# Properties predicted by machine learning for known or invented materials (not simulated directly)

ML-DFT-r2SCAN gives Sm(SO3)F (P21/c) a Young's modulus of elasticity of 107 GPa. ML-DFT-r2SCAN gives Pr₃Sn₂S₈I (No. 15) a Young's modulus of elasticity of 53 GPa. ML-r²SCAN+rVV10 predicts that Te₃Au₃Mn₂ (No. 166) has a Young's modulus of elasticity of 38.2 GPa. ML-DFT-r2SCAN gives DyTm₂Ru₂GaGe₂ (No. 63) a Young's modulus of elasticity of 134 GPa. ML-r²SCAN+rVV10 predicts that KRaAsS₄ (No. 11) has a Young's modulus of elasticity of 25.8 GPa. ML-DFT-r2SCAN predicts that Ti₅Al₂B₈ (No. 164) has a Young's modulus of elasticity of 377 GPa. ML-r²SCAN+rVV10 predicts that Sc5Si2As2 (Cmce) has a Young's modulus of elasticity of 132 GPa. ML-DFT-r2SCAN gives PdFe₃In₂ (No. 220) a Young's modulus of elasticity of 100 GPa.